formula	theory	remark	work of separation [J/m²]
Pb(111) on Li2O(110) (antifluorite structure)	ML-r2SCAN+rVV10	this method failed a lab check	0.53